Estimates, from a fitted model

Columns: ML-estimated thermal conductivity [W m⁻¹ K⁻¹]; ML-estimated enthalpy of formation [eV/atom]; ML-estimated bulk modulus K [gigapascals]; ML-estimated modulus of rigidity [GPa]
La3Ga22 = 21 -0.34 72 34.4
SnSrTe2 = 0.8 -1.06 36 19.4
TiP2O3Br8 = 0.9 -1.31 10 6.2
Dy6Cd3Si7O26 = 2.3 -3.23 140 58
YSbRu = 11 -0.78 110 54
Hf3Ge4Pd3 = 6.1 -0.79 160 66
Ir11Ge8 = 9 -0.26 230 80
Ba6Li2Mn2Ru2O17 = 1.5 -2.36 100 54